Estimated by a model fitted to DFT

{"formula": "Fm-3m LiCl(100) on P63/mmc Na3P(0001)", "xc": "ML-r²SCAN+rVV10", "work of separation [J/m²]": 0.3}